Neural-network predictions for possibly hypothetical materials (not calculations)

With ML-r2SCAN+rVV10, we obtain for a-La2O3-Nb2O5-HfO2 (31.9 mol% HfO2 and 24.4 mol% Nb2O5, balance La2O3) (remark: a learned potential made the glass) a density of 6.37 g/cm³.